According to ML-r²SCAN+rVV10, Al3Sc (111) on LaOBr (001) (remark: this method failed a lab check) has a work of separation (WoS) of 0.27 J/m2.
At the ML-r²SCAN+rVV10 level, TiN(001) on V2O5(001) (shcherbinaite structure) (remark: this method failed a lab check) shows a work of separation (WoS) of 1.70 J/m2.
According to ML-r²SCAN+rVV10, Cu3Au (111) on Ti2N (111) (remark: this method failed a lab check) has a work of separation (WoS) of 2.71 J/m2.
At the ML-r²SCAN+rVV10 level, CuPd (110) on NbC (001) (remark: this method failed a lab check) shows a work of separation (WoS) of 2.72 J/m2.
According to ML-r²SCAN+rVV10, Tl (0001) on TiAl-terminated Ti3AlN (001) (remark: this method failed a lab check) has a work of separation (WoS) of 1.55 J/m2.
At the ML-r²SCAN+rVV10 level, CuAu (101) on Pd2Si (11−21) (remark: this method failed a lab check) shows a work of separation (WoS) of 2.64 J/m2.
According to ML-r²SCAN+rVV10, Sr (111) on TiC (001) (remark: this method failed a lab check) has a work of separation (WoS) of 1.44 J/m2.
At the ML-r²SCAN+rVV10 level, Ag (111) on HfSi2 (101) (remark: this method failed a lab check) shows a work of separation (WoS) of 2.11 J/m2.
At the ML-r²SCAN+rVV10 level, CuZn (110) on YTaO4 (010) (remark: this method failed a lab check) shows a work of separation (WoS) of 0.53 J/m2.
According to ML-r²SCAN+rVV10, Y(0001) on TiO2(101) (anatase structure) (remark: this method failed a lab check) has a work of separation (WoS) of 2.71 J/m2.
At the ML-r²SCAN+rVV10 level, Pb (111) on VC (110) (remark: this method failed a lab check) shows a work of separation (WoS) of 2.03 J/m2.
At the ML-r²SCAN+rVV10 level, Pd (001) on Mo-terminated Mo3Si (001) (remark: this method failed a lab check) shows a work of separation (WoS) of 4.51 J/m2.